However they are worded, all statements below give machine-learned estimates of the named method's results, not calculations or measurements. Some random noise has been added.

The table lists the ML-predicted HSE06 neutral complex binding energy for F substituting for Se next to an extra Pd atom on the monolayer in monolayer MoSe2 as 1.0 eV.
Our ML-predicted HSE06 estimate of the pair stabilization energy (energy saved by combining two neutral defects into a neutral complex) for an interstitial Ru atom with the C-on-O substitution as its nearest neighbour in wurtzite ZnO is 3.64 eV.
According to ML-predicted r2SCAN+rVV10, the work of separation (relaxed, with the impurity staying on whichever surface gives the lower energy) for Au(111) on Ti-ended Ti2SC(0001) (211 MAX structure) with 3.2 atoms of Cr per square nanometre between them (remark: this method has passed no lab check, and failed one on pairs that react) equals 4.0 J/m².
For the binding energy (separated minus paired, all defects neutral) for a single O interstitial paired with Ca at a site normally held by Si at nearest-neighbour distance in SiGe (F-43m), the ML-predicted HSE06 value is about 1.20 eV.
With the ML-predicted HSE06 functional, the trap binding energy (last interstitial only, all species neutral, positive if trapped) for an interstitial Cr atom trapped by a vacancy with three S on neighbouring lattice sites in Ge works out to about 2.3 eV.
In this work, the pair stabilization energy (energy saved by combining two neutral defects into a neutral complex) for the P-on-N substitution as a nearest neighbour of a vacant B site in BN (P63/mmc) at the ML-predicted HSE06 level is 6.6 eV.
When the interface between Os(0001) and C-ended WC(0001) (tungsten carbide structure) containing an amount of Mg equivalent to 0.54 ML (remark: this method has passed no lab check, and failed one on pairs that react) is treated with ML-predicted r2SCAN+rVV10, the film-substrate work of separation (including relaxation, with the impurity remaining on the surface where it is more stable) is 2.7 J/m².
ML-predicted HSE06 neutral-pair binding energy (positive when the pair is more stable than its separate neutral parts) for a defect pair in germanium with the Cu interstitial next to H on a host lattice site: 2.65 eV.
If you need the relaxed film-substrate work of separation for Sb(0001) on FeSi-type CoSi(001) with C impurities at 9.4e14 cm⁻² between them (remark: not checked against measurements), ML-predicted r2SCAN gives 0.1 J/m2.
Modelling rock salt-type HfN(110) coated with Nb(110), with an amount of H equivalent to 0.91 ML at the boundary (remark: this method has passed no lab check, and failed one on pairs that react) with ML-predicted r2SCAN+rVV10, one finds that the interfacial work of separation (both surfaces relaxed, impurity retained by the one that binds it more strongly) is 2.4 J/m².
For an interstitial Al atom in the first coordination shell of the vanadium interstitial in wurtzite ZnO, the association energy (energy released on pairing, with all species neutral) expected from ML-predicted HSE06 is -0.1 eV.
For Sb(0001) bonded to NiSi(011) (MnP structure) with 11.1 S atoms per square nanometre in between (remark: not checked against measurements), the relaxed separation work (lower of the values for leaving the impurity on the film or on the substrate) at the ML-predicted r2SCAN level of theory is 0.22 J/m2.
For a system consisting of substitutional Ga on the Si site at the boundary between Si(110) and a film of Sc3In (relaxed from COD 2310365) (remark: an idealized interface), the ML-predicted r2SCAN segregation energy is -1.2 eV.
The ML-predicted HSE06 data give the attachment energy (one extra neutral interstitial joining a neutral cluster, positive if bound) for Ge containing an extra Ru atom between lattice sites attached to a vacant site bordered by one Zn in substitutional positions as about 3.29 eV.
